Crystal	Symmetry	Method	Elastic modulus c12 [GPa]
Al2 N4 Sr3	#52	ML-r²SCAN	61
C5 Ta1 Ti5	#8	ML-r²SCAN	110
As1 Sb2 Ta5	#140	ML-r²SCAN+rVV10	129
Te2C3N3H3I2	Cmc21	ML-r²SCAN	7
BaCaLa2Pd	P4/mmm	ML-r²SCAN	18
DyO	Fm-3m	ML-r²SCAN	68
Ni2Pt3Au8N4	P3m1	ML-r²SCAN	145
C4H3N3O4	P21/c	ML-r²SCAN+rVV10	13
Mg2 Sc1	#194	ML-r²SCAN	31
Cr1 F4 Mn1	#2	ML-r²SCAN+U	59
Ag1 Co1 F6 Rh1	#149	ML-r²SCAN+U	67
La2 Ru3 Sc1	#123	ML-r²SCAN	68